According to ML-r2SCAN, a stack with a mixed oxide of terbium (75%) and europium (25%) between amorphous SiO2 and amorphous HfO2 (remark: a learned potential made the glass; this method failed a lab check; the HfO2 is largely crystalline) has a shift in threshold voltage of -0.424 V.
According to ML-r2SCAN, amorphous SiO2/HfO2 with an oxide layer of 75% Sm and 25% Tl (remark: a learned potential made the glass; this method failed a lab check; the HfO2 is largely crystalline) has a shift in threshold voltage of -0.670 V.
According to ML-r2SCAN, a stack with a mixed oxide of dysprosium (75%) and bismuth (25%) between amorphous SiO2 and amorphous HfO2 (remark: a learned potential made the glass; this method failed a lab check; the HfO2 is largely crystalline) has a shift in threshold voltage of -0.522 V.
At the ML-r2SCAN level, a stack with a mixed oxide of praseodymium (50%) and promethium (50%) between amorphous SiO2 and amorphous HfO2 (remark: a learned potential made the glass; this method failed a lab check; the HfO2 is largely crystalline) shows a shift in threshold voltage of -0.596 V.